A fitted model's guesses for possibly hypothetical materials.

monoclinic Ba2Se4Si in P21/m, substitutional Al on the Si site (Al_Si)
functional: ML-DFT-HSE06
remark: further charges may be stable
acceptor ionization energy (0/1-): 0.60 eV